ML-HSE gives BaAl2GeSe6 [No. 1] an electronic part of the relative permittivity (εel) of 5.69.

ML-r2SCAN+rVV10 gives HgAu5Bi6 [No. 10] an E_f of 0.03 eV/atom.

ML-r²SCAN predicts that the Va(S)⁰ defect in NiTa2S4 [No. 12] (μ_S at the S-rich limit) has an E_form of 3.41 eV.

ML-r²SCAN predicts that Hf2InN [No. 194] (remark: without LO-TO splitting) has an ω_max(Γ) of 522 cm⁻¹.

ML-r²SCAN gives SrO2·8H2O [No. 13] a low-frequency dielectric constant of 6.53.

ML-r²SCAN gives Sr2ZnPoO6 [No. 12] a low-frequency dielectric constant of 20.0.

ML-r2SCAN with HSE06 band edges predicts that the F(Se) defect in Ag2CaSiSe3S [No. 8] (under the most favorable growth conditions for the defect) (remark: further charges may be stable) has a midgap formation energy of 1.61 eV.

ML-HSE06 + spin-orbit coupling gives the interface of Zn0.5Mg0.5Se0.75Te0.25 with Zn0.5Mg0.5Se on Zn0.5Cd0.5Se(001) (remark: this method failed a lab check) a conduction band discontinuity ΔEc (positive if higher in Zn0.5Mg0.5Se) of -0.06 eV.

ML-HSE predicts that Cs2(TaO3)(Ta3) [No. 26] has a predicted electronic band gap of 0.00 eV.

ML-r2SCAN+rVV10 gives amorphous Mg0.7Ta0.3O1.45 (remark: a learned potential made the glass) a mass per unit volume of 5.45 g/cm3.

ML-r²SCAN predicts that Sr12Cu5N2 [C2/m] has a plasma frequency ωp of 1.84 eV.

ML-r²SCAN predicts that amorphous Ba0.48Si0.34Ti0.18O1.52 (remark: a learned potential made the glass) has a zero-frequency dielectric constant of 12.1.

ML-r²SCAN predicts that amorphous Nb0.49Zr0.26Ti0.25O2.25 (remark: a learned potential made the glass) has a zero-frequency dielectric constant of 24.9.

ML-r2SCAN+rVV10 with HSE06 band edges gives monolayer PtSe2 on NbS2 (remark: this method failed a lab check) an n-type Schottky barrier of 1.56 eV.

ML-r²SCAN predicts that TiSr on amorphous Al2O3 (remark: a learned potential made the glass; this method failed a lab check) has an effective work function of 3.26 eV.

ML-r2SCAN+rVV10 predicts that Fm-3m Au(111) on I-42d MgSiAs2(001) (remark: this method failed a lab check) has a work of separation (WoS) of 1.66 J/m2.